Estimated by a model fitted to DFT

| crystal | method | remark | ideal work of separation [J/m2] |
|---|---|---|---|
| CuScS2(11-20)/Cu2CdSnTe4(001) stack | ML-estimated r2SCAN+rVV10 | - | 0.98 |
| LaZn(110)/Nb5Te4(110) stack | ML-estimated r2SCAN+rVV10 | - | 1.35 |
| I4/m Ti5Se4(100) on P63/mcm Hf5Si3(10-10) | ML-estimated r2SCAN+rVV10 | - | 1.82 |
| platinum manganese (110)/PbTi3O7(001) stack | ML-estimated r2SCAN+rVV10 | this method failed a lab check: work of separation | 1.49 |
| dititanium oxide (0001)/LaCu2(10-10) stack | ML-estimated r2SCAN+rVV10 | - | 3.48 |
| R-3m RbErS2(0001) on Ibam Ba2ZnSb2(011) | ML-estimated r2SCAN+rVV10 | - | 0.27 |
| lithium(100)/Ir3Ge7(110) stack | ML-estimated r2SCAN+rVV10 | - | 2.37 |
| Fm-3m ThN(111) on R-3m KLaTe2(01-12) | ML-estimated r2SCAN+rVV10 | this method failed a lab check: work of separation | 1.08 |
| Fd-3m Ge(100) on R-3m SrNiF6(11-20) | ML-estimated r2SCAN+rVV10 | - | 2.28 |
| P4/nmm ZrS(001) on Fd-3m ZnAl2O4(100) | ML-estimated r2SCAN+rVV10 | this method failed a lab check: work of separation | 1.39 |
| lanthanum borate (011)/platinum tetrafluoride (100) stack | ML-estimated r2SCAN+rVV10 | - | 1.01 |
| TiRe(110)/InGaSb2(001) [zincblende (100)] stack | ML-estimated r2SCAN+rVV10 | this method failed a lab check: work of separation | 2.78 |
| Hf2Te(001)/antimony(0001) stack | ML-estimated r2SCAN+rVV10 | - | 0.58 |
| Ir3Si(001)/tantalum(110) stack | ML-estimated r2SCAN+rVV10 | - | 6.46 |
| Pm-3m YbIn(110) on Pm-3m TaIr3(100) | ML-estimated r2SCAN+rVV10 | - | 3.85 |
| magnesium(0001)/lanthanum scandate (100) (orthorhombic perovskite structure) interface | ML-estimated r2SCAN+rVV10 | this method failed a lab check: a work of adhesion's change between two substrates | 1.01 |
| Cmcm YGe(001) on Fm-3m Li2Se(111) | ML-estimated r2SCAN+rVV10 | this method failed a lab check: work of separation | 0.77 |
| lead sulfide (100)/Ge2As2Te5(0001) stack | ML-estimated r2SCAN+rVV10 | - | 0.34 |
| hafnium ditelluride (0001)/indium nitride (10-10) stack | ML-estimated r2SCAN+rVV10 | this method failed a lab check: work of separation | 0.53 |
| lanthanum bismuthide (100)/potassium fluoride (100) stack | ML-estimated r2SCAN+rVV10 | this method failed a lab check: work of separation | 0.37 |
| SrSn2As2(0001)/δ-NbN(100) stack | ML-estimated r2SCAN+rVV10 | - | 0.78 |
| Fm-3m NbN(100) on Im-3 IrAs3(100) | ML-estimated r2SCAN+rVV10 | this method failed a lab check: work of separation | 1.4 |
| titanium disilicide (010) (Cmcm)/copper niobium sulfide (100) stack | ML-estimated r2SCAN+rVV10 | this method failed a lab check: work of separation | 1.54 |
| P4/mmm FePt(101) on I4/mmm TiH2(101) | ML-estimated r2SCAN+rVV10 | - | 2.99 |